ScP3O9 (space group Cc) by ML-r2SCAN meta-GGA => vibrational free energy (100 K) 98.5 meV/atom
triclinic Ca$_5$P$_3$O$_{12}$Br (space group P1) by ML-r2SCAN meta-GGA => vibrational free energy (100 K) 78.0 meV/atom
Zn2SbN3 (space group Cmc21) by ML-r2SCAN meta-GGA => vibrational free energy (100 K) 65.5 meV/atom
Sr2SnIn (space group Fm-3m) by ML-r2SCAN meta-GGA => vibrational free energy (100 K) 4.7 meV/atom
monoclinic KCsGeSe$_2$S (space group C2/m) by ML-r²SCAN+rVV10 => vibrational free energy (100 K) 15.9 meV/atom
orthorhombic HgSrBaS$_3$ (space group Pnma) by ML-r²SCAN+rVV10 => vibrational free energy (100 K) 20.1 meV/atom
monoclinic Cs$_2$GeS$_3$ (space group C2/m) by ML-r²SCAN+rVV10 => vibrational free energy (100 K) 20.4 meV/atom
tetragonal Ca$_2$Ba$_2$P$_2$O (space group I4/mmm) by ML-r²SCAN+rVV10 => vibrational free energy (100 K) 29.4 meV/atom